A fitted model's guesses for materials that may not exist:

1. Na₄BN₂F (Pmm2): ML-DFT-r2SCAN estimated electronic band gap 1.58 eV
2. Ta8N5 (C2/m): ML-DFT-r2SCAN estimated electronic band gap 0.00 eV
3. K₃La₆As₆Pd₃ClO₂₈ (R3m): ML-DFT-r2SCAN hole effective mass 14.7 m0
4. In₇AlAs₈ (Pna2₁): ML-DFT-r2SCAN ε_elec from r2SCAN 11.7
5. fcc Cu, Rh in dilute solid solution: ML-DFT-r2SCAN heat of solution ΔH_sol from the pure element 0.00 eV
6. β-AlₓIn₁₋ₓGaO₃ (x = 0.5)/β-(AlₓIn₁₋ₓ)₂O₃ (x = 0.75) interface grown on β-Ga₂O₃(010): an ML model of a dielectric-dependent hybrid with spin–orbit coupling (remark: this method failed a lab check) valence-band offset (β-Al₀.₅In₀.₅GaO₃ minus β-Al₁.₅In₀.₅O₃) 0.45 eV
7. RaTi₄Se₉ (Pmmn), (011) facet, from the bulk band edges: ML-DFT-HSE06 ionization potential 5.53 eV
8. SrCaP5O9Cl·H2O (P1): ML-DFT-r2SCAN bulk modulus B 32.2 GPa
9. Cu₂Te₃S (Cc), neutral copper vacancy (VCu), Cu-rich: ML-r2SCAN+rVV10 defect formation energy 0.31 eV
10. Ba₂Zr₃Zn₆Ga₄Rh₉ (P4mm): ML-DFT-r2SCAN plasma frequency 2.73 eV
11. amorphous Zn61Sn22Al9Ga8 oxide: ML-r2SCAN+rVV10 (remark: a learned potential made the glass) Young's modulus 109 GPa
12. Mn₃Ru₅ (P3̄): ML-DFT-r2SCAN orientation-averaged linear expansion coefficient α(300 K) 9.8 10⁻⁶/K
13. Y₂Rh₄Ga₃ (Cmce), (010) facet: ML-DFT-r2SCAN workfunction 3.84 eV
14. WMoO₆ (P3), (011̄2) facet, from the bulk band edges: ML-DFT-r2SCAN ionization potential 8.80 eV
15. GeIr₂O₇ (P4̄2₁m): ML-DFT-r2SCAN estimated electronic band gap 0.00 eV
16. amorphous (Al₂O₃)₀.₄₇₄(La₂O₃)₀.₂₅(SrO)₀.₁₃₈(SiO₂)₀.₁₃₈: ML-DFT-HSE06 (remark: a learned potential made the glass) estimated bandgap with tail states 5.28 eV
17. InS (I4/mmm), titanium at the indium position (TiIn): an ML model of the study of a defect (r2SCAN, against HSE06's band edges, with one trapped carrier's self-interaction removed) (remark: further charges may be stable) energy of formation of the defect with the Fermi energy at the gap centre, in the growth limit that favours it 1.01 eV
18. LaPb₃/GaN(0001) Schottky junction: ML-r2SCAN with HSE06 band edges (remark: this method failed a lab check) barrier height ΦBn 0.98 eV
19. AuGa/6H-SiC(0001) Schottky junction: ML-DFT-r2SCAN interface energy per unit area 1.56 J/m^2
20. β-AlGaO₃/β-Ga₂O₃ interface grown on β-AlIn₀.₅Ga₀.₅O₃(010): an ML model of a dielectric-dependent hybrid with spin–orbit coupling (remark: this method failed a lab check) conduction-band offset (β-Ga₂O₃ minus β-AlGaO₃) -1.04 eV
21. I41md TaAs(101) on R-3m Ba3P2O8(0001): ML-r2SCAN+rVV10 with HSE06 band edges (remark: this method failed a lab check) barrier height ΦBn 4.56 eV
22. Sr₃V₁₁Co₂Sn₁₀ (R3m): ML-DFT-r2SCAN estimated electronic band gap 0.00 eV
23. VNi6MoSe4S4 (P63/mmc): ML-DFT-r2SCAN bulk modulus B 96 GPa
24. LiSc2Te3 (Immm): ML-DFT-r2SCAN enthalpy of formation -1.37 eV/atom